Calculated results with some random noise added

Q: What does approximate HSE06 hybrid DFT give for the v_O–Hᵢ complex in sinoite (disilicon dinitride oxide) (remark: the atom fills the vacancy)?
A: The (+/-) thermodynamic transition level above the valence band edge is 3.63 eV.

Task: estimate the approximate HSE06 hybrid DFT result for the F_O–Mg_Ti complex in tetragonal STO [I4/mcm, tetragonal] (remark: sensitive to the host's soft mode; the perfect host can distort, which the reference lacks; the host may rearrange around F_O–Mg_Ti(+1)).
Answer: (+/-) thermodynamic transition level above the valence band edge 0.19 eV

Task: estimate the approximate HSE06 hybrid DFT result for N on C's site next to S on C's site in C [Fd-3m] (remark: N_C–S_C(-1) has rearranged away from the named sites).
Answer: (+/-) thermodynamic transition level above the valence band edge 4.42 eV

Task: estimate the approximate HSE06 hybrid DFT result for Be on Ga's site next to F on N's site in wurtzite GaN [P63mc].
Answer: (+/-) thermodynamic transition level above the valence band edge 2.86 eV

Q: What does approximate HSE06 hybrid DFT give for the Ge_Si–P_Si complex in beta-silicon nitride (remark: Ge_Si–P_Si(-3) has rearranged away from the named sites; some electrons of Ge_Si–P_Si(-3) may be the host's own; Ge_Si–P_Si(-5) has rearranged away from the named sites; some electrons of Ge_Si–P_Si(-5) may be the host's own; Ge_Si–P_Si(-5) may not be converged)?
A: The (3-/5-) thermodynamic transition level above the valence band edge is 5.4 eV.

Task: estimate the approximate HSE06 hybrid DFT result for the Fᵢ–Oᵢ complex in zinc-blende SiGe (ordered alloy structure).
Answer: (+/-) thermodynamic transition level above the valence band edge 0.32 eV

Task: estimate the approximate HSE06 hybrid DFT result for the Be_Si defect in beta-silicon carbide.
Answer: (-/2-) thermodynamic transition level above the valence band edge 1.65 eV

Q: What does approximate HSE06 hybrid DFT give for the v_Hf–Hᵢ complex in polar orthorhombic hafnia [Pca2₁, orthorhombic] (remark: the host may rearrange around v_Hf–H_i(+1); the host may rearrange around v_Hf–H_i(0))?
A: The (+/0) thermodynamic transition level above the valence band edge is 1.5 eV.

Task: estimate the approximate HSE06 hybrid DFT result for the B_Si–Mg_Si complex in alpha-quartz silica (remark: B_Si–Mg_Si(-3) may not be converged).
Answer: (2-/3-) thermodynamic transition level above the valence band edge 5.46 eV

Task: estimate the approximate HSE06 hybrid DFT result for the Y_Al–Zn_Al complex in corundum (aluminum oxide).
Answer: (0/-) thermodynamic transition level above the valence band edge 1.23 eV

Q: What does approximate HSE06 hybrid DFT give for C on N's site next to a vacancy of Al in wurtzite AlN [P63mc] (remark: C_N–v_Al(+4) can rearrange into a lower defect; C_N–v_Al(+4) may not be converged; C_N–v_Al(+3) can rearrange into a lower defect; C_N–v_Al(+3) may not be converged; C_N–v_Al can rearrange into a lower defect)?
A: The (4+/3+) thermodynamic transition level above the valence band edge is 0.49 eV.

Task: estimate the approximate HSE06 hybrid DFT result for the v_O defect in A-type lanthana.
Answer: (0/2-) thermodynamic transition level above the valence band edge 5.12 eV

Q: What does approximate HSE06 hybrid DFT give for the v_S–v_S complex in zinc-blende ZnS?
A: The (0/2-) thermodynamic transition level above the valence band edge is 2.96 eV.

Q: What does approximate HSE06 hybrid DFT give for the F_O–Ti_Hf complex in zircon-type hafnium silicate (remark: some electrons of F_O–Ti_Hf(-4) may be the host's own)?
A: The (3-/4-) thermodynamic transition level above the valence band edge is 6.74 eV.

Q: What does approximate HSE06 hybrid DFT give for the Zn_In–Hᵢ complex in cubic indium(III) oxide?
A: The (+/0) thermodynamic transition level above the valence band edge is 0.76 eV.

Q: What does approximate HSE06 hybrid DFT give for interstitial H next to interstitial H in Cu2O [Pn-3m] (remark: the host may rearrange around H_i–H_i(-2))?
A: The (0/2-) thermodynamic transition level above the valence band edge is 1.78 eV.